Values estimated by a neural network for known or invented materials

We ran ML-r²SCAN on Lu3O4F (space group C2/m) (remark: without LO-TO splitting) and found that its ω_max(Γ) is 654 cm^-1. We ran ML-r²SCAN on Li3PuMg7Se10 (space group Pnna, orthorhombic) (remark: without LO-TO splitting) and found that its ω_max(Γ) is 362 cm^-1. We ran ML-r²SCAN on Ir3P (space group I-4, tetragonal) (remark: without LO-TO splitting) and found that its ω_max(Γ) is 410 cm^-1. We ran ML-r²SCAN+U on NaYNiF6 (space group P-31c, trigonal) (remark: without LO-TO splitting) and found that its ω_max(Γ) is 502 cm^-1. We ran ML-HSE on ZnTiVO5 (space group P21) (remark: without LO-TO splitting) and found that its ω_max(Γ) is 834 cm^-1. When Li2SrC3 (space group I4/mmm, tetragonal) is calculated with ML-r²SCAN (remark: without LO-TO splitting), the ω_max(Γ) is 1774 cm^-1. When MgZnSe2 (space group Pmn21) is calculated with ML-r²SCAN+rVV10 (remark: without LO-TO splitting), the ω_max(Γ) is 308 cm^-1. We ran ML-r²SCAN on Rb3YNp2Se4S2 (space group C2/m, monoclinic) (remark: without LO-TO splitting) and found that its ω_max(Γ) is 252 cm^-1. We ran ML-HSE on Sr2ScBiO6 (space group C2/c, monoclinic) (remark: without LO-TO splitting) and found that its ω_max(Γ) is 719 cm^-1. We ran ML-r²SCAN+U on Cu2Be3O4 (space group R-3m) (remark: without LO-TO splitting) and found that its ω_max(Γ) is 933 cm^-1. We ran ML-r²SCANh on Ba2Sn3O8 (space group C2/m, monoclinic) (remark: without LO-TO splitting) and found that its ω_max(Γ) is 629 cm^-1. When RbAuThS3 (space group Cmce, orthorhombic) is calculated with ML-r²SCAN+rVV10 (remark: without LO-TO splitting), the ω_max(Γ) is 343 cm^-1. We ran ML-r²SCAN on Ta2NbPd9 (space group C2/m, monoclinic) (remark: without LO-TO splitting) and found that its ω_max(Γ) is 220 cm^-1. We ran ML-r²SCAN+rVV10 on PbGa4O8 (space group C2/m, monoclinic) (remark: without LO-TO splitting) and found that its ω_max(Γ) is 755 cm^-1. When Ca7Sc3TlS5O7 (space group C2) is calculated with ML-r²SCAN (remark: without LO-TO splitting), the ω_max(Γ) is 567 cm^-1. We ran ML-r²SCAN+rVV10 on Sc3AsSe3 (space group P21/m, monoclinic) (remark: without LO-TO splitting) and found that its ω_max(Γ) is 297 cm^-1. We ran ML-HSE on Cs2Mo2O7 (space group C2/m, monoclinic) (remark: without LO-TO splitting) and found that its ω_max(Γ) is 998 cm^-1. When K2SnTeO6 (space group R3) is calculated with ML-r²SCANh (remark: without LO-TO splitting), the ω_max(Γ) is 693 cm^-1. We ran ML-r²SCAN+U on Ca4Mn3Mg3(BMg3)3(AsMg3) (space group P63) (remark: without LO-TO splitting) and found that its ω_max(Γ) is 539 cm^-1. When CoBi2O4 (space group Imma) is calculated with ML-r²SCAN+U (remark: without LO-TO splitting), the ω_max(Γ) is 562 cm^-1. We ran ML-r²SCAN+rVV10 on GaSnSe3 (space group Cmc21) (remark: without LO-TO splitting) and found that its ω_max(Γ) is 262 cm^-1. When orthorhombic GdFeO3 is calculated with ML-r²SCAN+U (remark: without LO-TO splitting), the ω_max(Γ) is 651 cm^-1. When Ti2VGe (space group P4/mmm, tetragonal) is calculated with ML-r²SCAN (remark: without LO-TO splitting), the ω_max(Γ) is 304 cm^-1. When Cs3Sc3TlGaO9 (space group P-1, triclinic) is calculated with ML-r²SCAN (remark: without LO-TO splitting), the ω_max(Γ) is 684 cm^-1. When Sr2Nb2VAsO12 (space group Ama2, orthorhombic) is calculated with ML-r²SCANh (remark: without LO-TO splitting), the ω_max(Γ) is 918 cm^-1. When Cu3MgMn4O12 (space group Im-3, cubic) is calculated with ML-r²SCAN+U (remark: without LO-TO splitting), the ω_max(Γ) is 682 cm^-1. When C4H7K3O12P2 (space group P21, monoclinic) is calculated with ML-r²SCAN0 (remark: without LO-TO splitting), the ω_max(Γ) is 3426 cm^-1. When ScIn7N8 (space group Pm) is calculated with ML-r²SCAN (remark: without LO-TO splitting), the ω_max(Γ) is 629 cm^-1. We ran ML-r²SCAN on NbTl21In9O47 (space group Ia-3) (remark: without LO-TO splitting) and found that its ω_max(Γ) is 619 cm^-1. When BiNSeS3 (space group P1) is calculated with ML-r²SCAN+rVV10 (remark: without LO-TO splitting), the ω_max(Γ) is 1366 cm^-1. We ran ML-HSE on Lu2Sn4O7 (space group P21) (remark: without LO-TO splitting) and found that its ω_max(Γ) is 680 cm^-1. When MnW7Si16O48 (space group C2) is calculated with ML-r²SCAN+U (remark: without LO-TO splitting), the ω_max(Γ) is 1226 cm^-1.